Estimated by a model fitted to DFT

The O monovacancy as a nearest neighbour of one Na atom in place of a host Hf atom in HfZrO4 in Pc (an ordered alloy) was studied in ML-estimated HSE06, where its binding energy (positive if they attract) (Fermi level at the host's own trapped hole's level) equals 0.68 eV.
Br at an O site paired with a Li interstitial in polar orthorhombic HfO2 was studied in estimated HSE06, where its binding energy (positive if they attract) (Fermi level at the conduction band's bottom) equals 0.63 eV.
A Zn_Al substitution paired with a Mn atom at an interstitial site in wurtzite AlN in P63mc was studied in ML-predicted HSE06 (remark: shallow levels aren't counted), where its ε(0/-1) measured down from the conduction band edge equals 1.63 eV.
Within ML-predicted HSE06, a single Si atom replacing O directly beside Li at an interstitial site in α-SnO (remark: shallow levels aren't counted) is found to have a CBM-referenced depth of ε(+5/+1) of 0.53 eV.
Within ML-HSE06, In on La's site next to interstitial Be in hexagonal La2O3 is found to have a binding energy associated with In_La(0) + Be_i(+2) → In_La–Be_i(+2) of 0.53 eV.
Within ML-estimated HSE06, the Nb_Ga-Li_i complex in wurtzite GaN in P63mc (remark: shallow levels aren't counted) is found to have a +3/+2 transition level relative to the CBM (downward) of 1.59 eV.
A nearest-neighbor pair of substitutional Li on the Ga sublattice and substitutional B on the Ga sublattice in beta-Ga2O3 in C2/m was studied in ML-HSE06, where its binding energy (Fermi level at mid-gap) equals 0.26 eV.
Within surrogate HSE06, a complex of lutetium on the aluminum site and interstitial carbon in θ-Al2O3 in C2/m is found to have a complex binding energy, Lu_Al(0) + C_i(-1) → Lu_Al–C_i(-1) of 0.61 eV.
Within ML-predicted r2SCAN, Mo migration by the interstitial mechanism in HfSiO4 in I41/amd (zircon-type, charge +4) is found to have a migration barrier of 1.14 eV.
Bi interstitial, q = -1 in CdTe in F-43m (zinc-blende) was studied in ML-estimated HSE06, where its long-range migration barrier equals 0.87 eV.
Lu on the Zr sublattice adjacent to the Sn_Si substitutional defect in ZrSiO4 in I41/amd was studied in ML-predicted HSE06, where its binding energy of the complex formed via Lu_Zr(0) + Sn_Si(+1) → Lu_Zr–Sn_Si(+1) equals 0.22 eV.
A nearest-neighbor pair of a H_i interstitial and Be at a Mo site in 2H-MoS2 in P63/mmc was studied in estimated HSE06, where its energy lowering upon pairing, Be_Mo(-2) + H_i(+1) → Be_Mo–H_i(-1) equals 1.75 eV.
Si at a B site next to a Fe atom at an interstitial site in BN in F-43m was studied in surrogate HSE06 (remark: shallow levels aren't counted), where its +3/+2 ionization level above the VBM equals 0.68 eV.
Within surrogate HSE06, interstitial vanadium diffusion in titanium(IV) oxide in P4₂/mnm (rutile, q=+3) is found to have a migration barrier of 0.97 eV.
Within ML-estimated HSE06, Sr in place of one Ge atom beside an I atom occupying an O site in quartz-type GeO2 (remark: shallow levels aren't counted) is found to have a depth of the +1/0 level below the CBM of 3.16 eV.
Ni_N with a neighbouring V_N in TiN (rock-salt) was studied in ML-predicted r2SCAN, where its migration barrier equals 3.51 eV.